# Output of a DFT surrogate for possibly hypothetical materials

Calculations on Y5In2P6N17 (P-1) with ML-r2SCAN meta-GGA yield a predicted minimum vertical gap between the valence and conduction bands of 3.00 eV.
Calculations on Ca2Zr7O16 (R-3) with ML-HSE06 hybrid DFT yield a predicted minimum vertical gap between the valence and conduction bands of 5.66 eV.